Neural-network predictions (not calculations):

Within ML-r²SCAN+rVV10, H14C15S4N2O5 (space group C2) is found to have an energy separation between the two lowest conduction bands of 0.06 eV.

Within ML-r²SCAN+rVV10, Bi2TeSCl2 (space group P3m1) is found to have an energy separation between the two lowest conduction bands of 0.70 eV.

Ce2CaCs2O6 (space group P1) was studied in ML-r²SCAN+rVV10, where its energy separation between the two lowest conduction bands equals 0.08 eV.

Within ML-r²SCAN, NbAlBa2O6 (space group Pmc2_1) is found to have an energy separation between the two lowest conduction bands of 0.07 eV.

NaLa5Se8 (space group I-4) was studied in ML-r²SCAN+rVV10, where its energy separation between the two lowest conduction bands equals 0.12 eV.

CeGeO4 (space group I41/amd) was studied in ML-r²SCAN, where its energy separation between the two lowest conduction bands equals 0.01 eV.

Al4F7InO5 (space group Cmcm) was studied in ML-r²SCAN+rVV10, where its energy separation between the two lowest conduction bands equals 0.44 eV.

Within ML-r²SCAN, ScBaKB6O12 (space group R3) is found to have an energy separation between the two lowest conduction bands of 0.06 eV.

Mn5Si3Ge2O15 (space group R-3) was studied in ML-r²SCAN+U+rVV10, where its energy separation between the two lowest conduction bands equals 1.77 eV.

Within ML-r²SCAN, InYS3 (space group Pnma) is found to have an energy separation between the two lowest conduction bands of 0.03 eV.

Within ML-r²SCAN+rVV10, ZnZrHf2Rb2S10 (space group Pmma) is found to have an energy separation between the two lowest conduction bands of 0.01 eV.

Within ML-r²SCAN, YScO3 (space group Pnma) is found to have an energy separation between the two lowest conduction bands of 0.02 eV.